| Formula | Space group | System | Method | Remark | Result |
|---|---|---|---|---|---|
| strontium praseodymium niobium oxide (Sr2PrNbO6) | #12 | - | ML-r²SCAN+U | - | hole mass 3.4 m_e |
| C16H20FeN14Se2 | #2 | - | ML-r²SCAN+rVV10 | - | bulk modulus 15.6 GPa |
| strontium scandium oxide (Sr3Sc4O9) | #146 | - | ML-DFT (r2SCAN) | - | formation energy -3.53 eV/atom |
| La2OS2(150) surface | #36 | from the bulk band edges | ML-hybrid DFT (HSE06) | - | ionization energy 5.62 eV |
| GeNa2Rh2S6 | #12 | - | ML-DFT (r2SCAN) | - | formation energy -0.84 eV/atom |
| osmium silicide (Os2Si3) | #60 | H in an interstitial position, under the most favorable growth conditions for the defect | ML-r²SCAN with HSE06 band edges | further charges may be stable | formation energy with Fermi level in mid gap 1.21 eV |
| amorphous Zn43Sb37Al20 oxide | - | - | ML-r²SCAN+rVV10 | a learned potential made the glass | density 5.44 g/cm³ |
| amorphous Ga2O3-Bi2O3-MgO-SrO (25.6 mol% MgO, 24.8 mol% Bi2O3 and 14.4 mol% SrO, balance Ga2O3) | - | - | ML-r²SCAN with HSE06's shift | a learned potential made the glass; this method failed a lab check | predicted Tauc gap 3.56 eV |
| calcium lithium fluoride (Ca3Li5F12) | #189 | - | ML-hybrid DFT (HSE06) | - | predicted band gap 0.00 eV |
| TiAl(101) on CaF2(111) (fluorite structure) | - | - | ML-r²SCAN+rVV10 with HSE06 band edges | - | electron barrier 2.81 eV |
| BaTiO3–NaSbO3 heterointerface on LSAT(001) | - | - | an ML model of a dielectric-dependent hybrid + spin-orbit coupling | this method failed a lab check | hole barrier from the first layer into the second 1.26 eV |
| InxGa1−xAs (x = 0.5625)–Ge heterointerface on InP(001) | - | - | ML-HSE06 + spin-orbit coupling | this method failed a lab check | electron barrier from the first layer into the second 0.14 eV |
| C12H13BN8 | #166 | - | ML-HSE06, on the structure from r²SCAN+rVV10 | - | electronic permittivity in HSE06 2.61 |
| R-3c IrF3(01-12) on Pnma MgB4(001), fit 3 | - | - | ML-r²SCAN+rVV10 with HSE06 band edges | - | valence offset (film less substrate) -0.85 eV |
| AsCdSbSr2 | #119 | - | ML-r²SCAN+rVV10 | - | hole mass 0.35 m_e |
| NZP-type O24P6SrZr4 | - | substitutional Nb impurity at the Zr site | ML-r²SCAN with HSE06 band edges | further charges may be stable | transition level above valence band (+1/0) 4.09 eV |